Estimated by a model fitted to DFT

[ML-estimated HSE06] c-Si, nearest-neighbour pair of one Co atom in place of a host Si atom and a single F interstitial: charge-conserving binding energy for Co_Si(-1) + F_i(+1) → Co_Si–F_i(0) = 1.15 eV
[estimated HSE06] o-HfO2 in Pca21, complex of substitutional phosphorus on the oxygen sublattice and tantalum at a hafnium site: stabilization energy of the pair in P_O(+3) + Ta_Hf(+1) → P_O–Ta_Hf(+4) = -0.04 eV